Surrogate-model predictions

cubic Fe(110)/orthorhombic P2O5(100) by surrogate r2SCAN+rVV10 (remark: this method failed a lab check: work of separation) → work of separation 0.52 J/m²